Within ML-r²SCAN+rVV10, PtZnTe$_{4}$ (C2/m, #12) is found to have an unscreened intraband plasma energy of 3.98 eV.
Na$_{2}$Ce(BiO$_{3}$)$_{2}$ (R$\bar{3}$, #148) was studied in ML-r²SCAN + SOC, where its conduction-electron spin splitting equals 0.0 meV.
Al on O's site in BaCu2GeO4 (P3121) was studied in ML-r²SCAN, against HSE06's band edges, where its distance of the deepest charge transition level from the closer band edge equals 1.14 eV.
Within ML-r²SCAN, SrPtUO$_{6}$ (P$\bar{3}$1c, #163) is found to have a hole effective mass along c of 4.7 m₀.